Surrogate-model predictions

{"formula": "beta-Ga2O3", "case": "Ge_Ga-Ni_i complex", "xc": "ML-HSE06", "binding energy (positive if they attract) (Ge_Ga(+1) + Ni_i(+2) → Ge_Ga–Ni_i(+3)) [eV]": -0.87}
{"formula": "monoclinic ZrO2", "case": "Cl on O's site next to interstitial Co", "xc": "surrogate HSE06", "binding energy (positive if they attract) (Fermi level at mid-gap) [eV]": -0.1}
{"formula": "cubic BN", "case": "Cl_N-Hf_B pair", "xc": "ML-estimated HSE06", "binding energy (positive if they attract) (Cl_N(0) + Hf_B(-1) → Cl_N–Hf_B(-1)) [eV]": 2.15}
{"formula": "bulk 2H-WS2", "case": "Mg on W's site next to interstitial O", "xc": "ML-estimated HSE06", "binding energy of the neutral pair [eV]": 1.19}